This document contains no calculations or measurements, only machine-learned estimates of what each named method would give. Some random noise has been added.

Note on a single Cl interstitial located at the SiGe(110)/Sc boundary (remark: an idealized interface): segregation energy (best interface site versus semiconductor bulk, negative values favour pile-up) with estimated r2SCAN is -4.8 eV.
The short answer is that the estimated HSE06 binding energy of the added interstitial for the Cr_i defect added to a vacancy with two Zn on neighbouring lattice sites in silicon (remark: all defects neutral) is 2.3 eV.
As for Na at an interstitial site at the boundary between Ge(001) and a film of amorphous HfO2 (remark: an idealized interface; a learned potential made the glass), the energy of segregation (dopant at the optimal interface site minus dopant in the semiconductor) with estimated r2SCAN comes out at -3.4 eV.
For Se substituting for Ge and Li at an interstitial site in adjacent positions in the germanium lattice, the neutral-pair binding energy (positive when the pair is more stable than its separate neutral parts) expected from estimated HSE06 is 0.4 eV.
For a layer of AgMg(110) on a substrate of IrO2(100) (rutile structure) with 2.4 atoms of B per square nanometre sandwiched between them (remark: not checked against measurements), the estimated r2SCAN relaxed work of separation (impurity left on the energetically preferred surface) is about 3.6 J/m2.
The dopant segregation energy (best interface site relative to the semiconductor interior, negative if the interface is preferred) obtained with estimated r2SCAN for one Sn atom in place of a host Si atom at the plane of contact between PtSn4 and Si(110) (remark: an idealized interface) is -0.50 eV.
For a pair of adjacent defects in ZnO comprising Pd occupying one Zn site and Sb substituting for O, the binding energy (neutral pair relative to its separate neutral parts, positive if bound) expected from estimated HSE06 is 3.2 eV.
For an interstitial Hf atom trapped by a monovacancy with three Zn substituted in its first shell in germanium, we find the estimated HSE06 sequential binding energy (energy with which the preformed neutral cluster holds one further neutral interstitial) to be 2.37 eV.
For reference, the estimated HSE06 neutral-interstitial binding energy for an extra B atom between lattice sites added to a monovacancy with four Al substituted in its first shell in silicon is 4.0 eV.
The entry for the In(101)/HfO2(-111) (baddeleyite structure) interface after the addition of Cl at a dose of 6.9e14 cm^-2 (remark: this method failed a lab check: a work of adhesion's change between two substrates) records the estimated r2SCAN+rVV10 separation energy per unit area (after relaxation, impurity kept on the side that minimizes the energy) as about 0.9 J/m².
The short answer is that the estimated HSE06 defect binding energy (pair and separate parts all uncharged, positive means bound) for Sc on the Zr sublattice immediately neighbouring one Sc atom in an interstitial position in zircon, ZrSiO4 is 6.5 eV.
Estimated binding energy (cost of moving the two defects far apart, all species neutral) for a complex of an extra Al atom between lattice sites and the F_i defect at nearest-neighbour separation in CeO2 (Fm-3m) (estimated HSE06): about 3.1 eV.
For a layer of Ag(111) on a substrate of MnP-type NiGe(111) with S at a coverage of 0.18 ML sandwiched between them (remark: not checked against measurements), we find the estimated r2SCAN interfacial work of separation (both surfaces relaxed, impurity retained by the one that binds it more strongly) to be about 1.0 J/m².
Turning to the nearest-neighbour configuration of the V_Be defect and B substituting for Be in BeO, the estimated HSE06 pair binding energy (neutral charge states, negative if unbound) amounts to 6.34 eV.
In the case of a pair of adjacent defects in bulk hexagonal BN comprising Mn on the B sublattice and substitutional Ga on the B site, the neutral binding energy (referenced to the two isolated neutral defects, positive if pairing is favoured) from estimated HSE06 is about 0.6 eV.
For a complex of the Al interstitial and the Co interstitial at nearest-neighbour separation in Si (Fd-3m), the defect binding energy (pair and separate parts all uncharged, positive means bound) at the estimated HSE06 level of theory is 1.1 eV.
